Approximate values from a learned model for possibly hypothetical materials (not calculations):

ML-DFT-r2SCAN gives TiCr2Mo3B4 in Amm2, orthorhombic a predicted band gap of 0.00 eV.

ML-r2SCAN+rVV10 gives a film of NiAs-type RhTe(10-11) on orthorhombic MgB7(001) (remark: this method failed a lab check) a separation work of 2.31 J/m².